# Machine-learning estimates for possibly hypothetical materials (not simulated directly)

formula, symmetry, case, theory, remark, result
Sb₅Ir₂Pd₅Rh₃, "P6̄2m, hexagonal", -, ML-r2SCAN, -, 44 component of the elastic stiffness tensor in Voigt notation 43.8 GPa
Nb₂K₃SbO₉, "R3m, rhombohedral", -, ML-HSE06, -, predicted smallest direct gap including spin–orbit coupling (SOC) 4.13 eV
La-Cu-Sn compound La₃Cu₂Sn₃, "Cmcm, orthorhombic", -, ML-r2SCAN, -, "ħω_p,min 1.55 eV"
Ag2CdGeSe4, I-42m, Tm on Cd's site, ML-r2SCAN with HSE06 band edges, further charges may be stable; 4f levels left out, (+1/0) donor level below the conduction band 0.01 eV
silver gallium selenide AgGa₃Se₄, "P6₃mc, hexagonal", -, ML-r2SCAN+rVV10 and r2SCAN, -, highest longitudinal piezoelectric coefficient g 11 mV m/N
terbium indium zirconium sulfide TbInZrS₅, "Pnma, orthorhombic", absolute temperature 300 K, ML-r2SCAN+rVV10, -, heat-capacity-weighted mean anharmonic linewidth relative to frequency (%) 2.87
NbO(PO₄) (niobium oxide phosphate), "I4̄m2, tetragonal", -, ML-r2SCAN, -, magnetization M 0.000 μB/atom
GaCsSiO₄, "P2₁/m, monoclinic", -, ML-r2SCAN shifted to the HSE06 gap, -, index of refraction at 589 nm 1.63
hafnium iron germanide Hf₈Fe₁₇Ge₇, "Fm3̄m, cubic", -, ML-r2SCAN, -, interband contribution to ε_2 at 3 eV 17.5
La₄GeP₂, "I4̄2d, tetragonal", -, ML-r2SCAN+rVV10, -, 13 component of the elastic stiffness tensor in Voigt notation 38 GPa
Ni₂Y₈S₃O₂₃, "P4₂/mnm, tetragonal", -, ML-r2SCAN shifted to the HSE06 gap, -, absorption coefficient at 589 nm from direct transitions 0.0 per μm
chromium iron germanide CrFe₅Ge₂, "I4/mmm, tetragonal", -, ML-r2SCAN, -, ferromagnetic stabilization energy relative to the lowest competing magnetic order -23 meV per magnetic atom
yttrium bismuth selenide YBiSe₃, "R3m, rhombohedral", -, ML-r2SCAN+rVV10 shifted to the HSE06 gap, -, threshold energy for direct absorption of 10 per micrometer 2.36 eV
TeS₂ (tellurium disulfide), "C2, monoclinic", -, ML-r2SCAN+rVV10, -, m_h* along c 0.43 m₀
silver ruthenium nitride AgRuN, "P2₁3, cubic", -, ML-r2SCAN, -, mean imaginary dielectric constant ε₂ due to interband transitions at wavelengths of 800 to 2500 nm 44.9
mercury niobium vanadium oxide Hg₂NbVO₆, "P1, triclinic", -, ML-r2SCAN, -, first-order pressure coefficient of the electronic gap -59 meV/GPa
"In₀.₁₂₅Ga₀.₈₇₅As/In₀.₃₁₂₅Al₀.₅₆₂₅Ga₀.₁₂₅As₀.₄₃₇₅Sb₀.₅₆₂₅, (001) orientation, at the in-plane lattice constant of In₀.₂₃₂₅Ga₀.₇₆₇₅As", -, -, ML-HSE06+SOC, -, predicted bandgap of In₀.₁₂₅Ga₀.₈₇₅As 0.95 eV
rubidium silver technetium fluoride RbAgTcF₆, "P3̄1c, trigonal", -, ML-r2SCAN, -, electron effective mass along [001] 27.8 m₀
Ni₈Co₃GaNa₄O₁₆, "P1, triclinic", -, ML-r2SCAN+U and HSE06, -, largest squared thickness coupling factor 0.18 %
OsLa₂Si₃Ge₄, "P4̄m2, tetragonal", -, ML-r2SCAN, -, interband contribution to ε_2 at 1.5 eV 34.1
Fe-Mg-Al compound Fe₇Mg₄Al₄, "P4̄3m, cubic", -, ML-PBEsol, -, Fermi-level spin polarization magnitude 53.3 %
C₈H₈O₆Mn, "C2/c, monoclinic", -, ML-r2SCAN+rVV10, -, elastic modulus 31.8 GPa
hafnium chromium silicide HfCr₂Si, "P4₂/mmc, tetragonal", -, ML-r2SCAN, -, interband contribution to ε_2 at 1.25 eV 35.2
Pd₃P₂O₈, "P3̄m1, trigonal", -, ML-r2SCAN+rVV10 and r2SCAN, -, electron-polaron binding energy E_b 100 meV
CaCr3O9, Cc, -, ML-r2SCAN+U shifted to the HSE06 gap, -, predicted absorption onset energy minus bandgap 0.022 eV
Sr-Pd-Zn-Ga compound SrPdZn₂Ga, "Imm2, orthorhombic", -, ML-r2SCAN, -, electronic density of states at the Fermi level N(E_F) 0.443 per eV per atom
Y₂PHfN, "Amm2, orthorhombic", -, ML-r2SCAN, -, "ħω_p,min 2.01 eV"
strontium calcium mercury selenide SrCa₁₂Hg₂Se₁₅, "Pban, orthorhombic", -, ML-HSE06, -, electronic zero-frequency reflectivity R(0) 0.166
La-Au-In compound La₇Au₂In₂, "Imm2, orthorhombic", -, ML-r2SCAN, -, electronic density of states at the Fermi level N(E_F) 0.97 per eV per atom
calcium manganese oxide CaMnO₂, "Fd3̄m, cubic", -, ML-r2SCAN+U, -, separation between the lowest conduction band and the next one of the same spin 0.59 eV
InSb₂O₆, "P3̄1m, trigonal", -, ML-r2SCAN+rVV10, -, universal anisotropy index (5G_V/G_R + K_V/K_R − 6) 0.62
Co-Ni-Ga compound Co₅NiGa₆, "Cmmm, orthorhombic", -, ML-r2SCAN, -, width of the hyperbolic region 0.000 eV